According to ML-r2SCAN with HSE06 band edges, Cl on O's site in RuO2 (P21/c) (in the growth that favours it most) (remark: further charges may be stable) has a formation energy (E$_{F}$ = E$_{g}$/2) of 2.19 eV.

At the ML-r2SCAN level, CuZn on Cd2SeTe(001) shows an interface energy E$_{int}$ of 0.83 J/m2.

At the ML-r2SCAN+rVV10 with HSE06 band edges level, the Al(100)/1L α-In$_{2}$Se$_{3}$ (octahedral In down) contact (remark: this method failed a lab check) shows a barrier height Φ$_{Bn}$ of -0.01 eV.

At the ML model of a dielectric-dependent hybrid + SOC level, the β-AlInO$_{3}$–β-Al$_{0.5}$Ga$_{1.5}$O$_{3}$ heterointerface (substrate: β-Al$_{0.25}$Ga$_{1.75}$O$_{3}$($\bar{2}$01)) (remark: this method failed a lab check) shows a valence band step from β-Al$_{0.5}$Ga$_{1.5}$O$_{3}$ to β-AlInO$_{3}$ of 0.40 eV.